# Output of a DFT surrogate for materials that may not exist

trigonal Ba$_3$Zn$_{17}$GaIr$_2$ (P321) | ML-r²SCAN | predicted VBM–CBM gap: 0.00 eV
cubic LiBa$_4$B$_3$N$_6$ (Im$\bar{3}$m), (100) surface plane | ML-r²SCAN | surface formation energy: 0.85 J m⁻²
tetragonal Cu$_3$PS$_4$ (I$\bar{4}$2m) | ML-HSE06 | high-frequency relative permittivity: 7.33
Pt3Ca on amorphous Al2O3 | ML-r²SCAN (remark: a learned potential made the glass; this method failed a lab check) | Φ$_m$,eff: 3.94 eV